Rough figures, taken from calculations and perturbed at random.

What does approximate DFT-r2SCAN give for the (+1/-1) defect level above the top of the valence band of a complex of a Si dopant on a Sc site and a vacancy on the O sublattice in cubic Sc2O3 (Ia-3)? 4.54 eV.
We report the approximate PBE0 (0/-1) defect level above the top of the valence band for a complex of a Ca dopant on a La site and a Sr dopant on a La site in rhombohedral LaAlO3 (R-3c) as 0.82 eV.
At the approximate DFT-r2SCAN level, the (+1/0) defect level above the top of the valence band for B on C's site in 3C-SiC (F-43m) is about -0.27 eV.
What does approximate PBE0 give for the (0/-1) defect level above the top of the valence band of a complex of a Sc dopant on an Al site and a vacancy on the N sublattice in AlN? 4.79 eV.
The value we adopt for the approximate DFT-r2SCAN (0/-1) defect level above the top of the valence band of Mg on Zr's site next to Sc on Zr's site in monoclinic ZrO2 (P21/c) (remark: the host may rearrange around Mg_Zr–Sc_Zr(0)) is 0.54 eV.
Here the (+4/+3) defect level above the top of the valence band for a complex of a Mo dopant on an In site and a Zr dopant on an In site in bixbyite In2O3 is given by approximate DFT-r2SCAN as about 0.9 eV.
The (+2/+1) defect level above the top of the valence band obtained with approximate DFT-r2SCAN for a complex of a Mg dopant on a Hf site and a N dopant on an O site in monoclinic HfO2 is 1.43 eV.
For the (0/-1) defect level above the top of the valence band of an Al dopant on a Si site in ZrSiO4 (I4_1/amd), approximate DFT-HSE06 yields 0.6 eV.
In the approximate DFT-r2SCAN description of a complex of a Cl dopant on an O site and a native O interstitial in alpha-Al2O3 (R-3c) (remark: at or just beyond a band edge in HSE06), the (-1/-3) defect level above the top of the valence band is 7.6 eV.
